{"compound": "CsS(101) [Immm]/Cu2GeSe3(010) [Cc] heterojunction", "method": "ML-r2SCAN+rVV10 with HSE06 band edges", "valence band step from Cu2GeSe3 to CsS [eV]": -0.52}
{"compound": "MgSe2(100) [Pa-3]/Ge(111) [Fd-3m] heterojunction", "method": "ML-r2SCAN+rVV10 with HSE06 band edges", "valence band step from Ge to MgSe2 [eV]": -1.27}
{"compound": "La2TiO5(100) [Pnma]/K3As(0001) [P63/mmc] heterojunction", "method": "ML-r2SCAN+rVV10 with HSE06 band edges", "valence band step from K3As to La2TiO5 [eV]": -3.23}
{"compound": "Fm-3m NaCl(100) on Fm-3m GeTe(110)", "method": "ML-r2SCAN+rVV10 with HSE06 band edges", "valence band step from GeTe to NaCl [eV]": -3.21}
{"compound": "R-3m Sr3V2O8(0001) on Fm-3m ZrO2(111)", "method": "ML-r2SCAN+rVV10 with HSE06 band edges", "valence band step from ZrO2 to Sr3V2O8 [eV]": 0.36}
{"compound": "Ca2Sn(100) [Pnma]/FeSi(100) [P213] heterojunction", "method": "ML-r2SCAN+rVV10 with HSE06 band edges", "valence band step from FeSi to Ca2Sn [eV]": 0.73}
{"compound": "Cs2TeBr6(100) [Fm-3m]/InSe(0001) [R3m] heterojunction", "method": "ML-r2SCAN+rVV10 with HSE06 band edges", "valence band step from InSe to Cs2TeBr6 [eV]": -0.08}
{"compound": "BiOCl(001) [P4/nmm]/BiFeO3(11-20) [R3c] heterojunction", "method": "ML-r2SCAN+rVV10 with HSE06 band edges", "valence band step from BiFeO3 to BiOCl [eV]": -1.18}
{"compound": "BiCuS2(001) [Pnma]/LiF(100) [Fm-3m] heterojunction", "method": "ML-r2SCAN+rVV10 with HSE06 band edges", "valence band step from LiF to BiCuS2 [eV]": 3.60}
{"compound": "ZnSb(001) [Pbca]/Ga2AsP(100) [P-4m2] [zincblende (110)] heterojunction, fit 2", "method": "ML-r2SCAN+rVV10 with HSE06 band edges", "valence band step from Ga2AsP to ZnSb [eV]": 0.45}
{"compound": "Fm-3m CsH(110) on I-42d CuInS2(110)", "method": "ML-r2SCAN+rVV10 with HSE06 band edges", "valence band step from CuInS2 to CsH [eV]": -0.75}
{"compound": "Rb2Se(111) [Fm-3m]/Ba5Ta4O15(0001) [P-3m1] heterojunction", "method": "ML-r2SCAN+rVV10 with HSE06 band edges", "valence band step from Ba5Ta4O15 to Rb2Se [eV]": 2.36}
{"compound": "NaF(100) [Fm-3m]/Bi4Si3O12(100) [I-43d] heterojunction, fit 2", "method": "ML-r2SCAN+rVV10 with HSE06 band edges", "valence band step from Bi4Si3O12 to NaF [eV]": -1.48}
{"compound": "R-3m RbTmS2(0001) on R-3m RbLaSe2(0001)", "method": "ML-r2SCAN+rVV10 with HSE06 band edges", "remark": "4f levels left out", "valence band step from RbLaSe2 to RbTmS2 [eV]": -0.10}
{"compound": "YPtSb(110) [F-43m]/SrCO3(001) [Pnma] heterojunction", "method": "ML-r2SCAN+rVV10 with HSE06 band edges", "valence band step from SrCO3 to YPtSb [eV]": 4.78}
{"compound": "ZnWO4(110) [P2/c]/SnO2(100) [P42/mnm] heterojunction, fit 2", "method": "ML-r2SCAN+rVV10 with HSE06 band edges", "valence band step from SnO2 to ZnWO4 [eV]": 0.10}
{"compound": "SrNb2O6(010) [P21/c]/BaZnF4(010) [Cmc21] heterojunction, fit 2", "method": "ML-r2SCAN+rVV10 with HSE06 band edges", "valence band step from BaZnF4 to SrNb2O6 [eV]": 1.77}
{"compound": "P63/m AcBr3(10-11) on Ia-3d Y3Al5O12(110)", "method": "ML-r2SCAN+rVV10 with HSE06 band edges", "valence band step from Y3Al5O12 to AcBr3 [eV]": 0.61}
{"compound": "P-4m2 Ga2AsP(112) [zincblende (110)] on Fd-3m C(110)", "method": "ML-r2SCAN+rVV10 with HSE06 band edges", "valence band step from C to Ga2AsP [eV]": 0.20}
{"compound": "Ag3PSe4(010) [Pmn21]/SnO(001) [P4/nmm] heterojunction", "method": "ML-r2SCAN+rVV10 with HSE06 band edges", "valence band step from SnO to Ag3PSe4 [eV]": -0.79}
{"compound": "CuBS2(110) [I-42d]/Ba2ZnAs2(110) [Ibam] heterojunction", "method": "ML-r2SCAN+rVV10 with HSE06 band edges", "valence band step from Ba2ZnAs2 to CuBS2 [eV]": -1.95}
{"compound": "BaZnO2(01-12) [P3121]/FeS2(100) [Pa-3] heterojunction", "method": "ML-r2SCAN+rVV10 with HSE06 band edges", "valence band step from FeS2 to BaZnO2 [eV]": -0.80}
{"compound": "BaF2(111) [Fm-3m]/PbBr2(001) [Pnma] heterojunction, fit 2", "method": "ML-r2SCAN+rVV10 with HSE06 band edges", "valence band step from PbBr2 to BaF2 [eV]": -2.61}
{"compound": "Fm-3m LaN(100) on I41/amd HfSiO4(101)", "method": "ML-r2SCAN+rVV10 with HSE06 band edges", "valence band step from HfSiO4 to LaN [eV]": 3.18}
{"compound": "AlAsO4(01-12) [P3121]/ZrOS(110) [P213] heterojunction", "method": "ML-r2SCAN+rVV10 with HSE06 band edges", "valence band step from ZrOS to AlAsO4 [eV]": -2.51}
{"compound": "GeS(100) [Pnma]/FeSe2(001) [Pnnm] heterojunction", "method": "ML-r2SCAN+rVV10 with HSE06 band edges", "valence band step from FeSe2 to GeS [eV]": 0.04}
{"compound": "P63/mmc K3Sb(10-10) on Pm-3m BaSnO3(110), fit 2", "method": "ML-r2SCAN+rVV10 with HSE06 band edges", "valence band step from BaSnO3 to K3Sb [eV]": 2.88}
{"compound": "V2O5(001) [P21/m]/Cu2HgGeS4(110) [I-42m] heterojunction", "method": "ML-r2SCAN+rVV10 with HSE06 band edges", "valence band step from Cu2HgGeS4 to V2O5 [eV]": -2.01}
{"compound": "P42/nmc ZrO2(100) on Pnma MoO3(100), fit 2", "method": "ML-r2SCAN+rVV10 with HSE06 band edges", "valence band step from MoO3 to ZrO2 [eV]": 2.07}
{"compound": "P4/nmm LaCuOSe(101) on Cmc21 BaMgF4(010)", "method": "ML-r2SCAN+rVV10 with HSE06 band edges", "valence band step from BaMgF4 to LaCuOSe [eV]": 6.12}
{"compound": "CdS(110) [F-43m]/MoSe2(0001) [P63/mmc] heterojunction, fit 2", "method": "ML-r2SCAN+rVV10 with HSE06 band edges", "valence band step from MoSe2 to CdS [eV]": -1.10}
{"compound": "MgAl2O4(100) [Fd-3m]/MgSiAs2(110) [I-42d] heterojunction", "method": "ML-r2SCAN+rVV10 with HSE06 band edges", "valence band step from MgSiAs2 to MgAl2O4 [eV]": -3.89}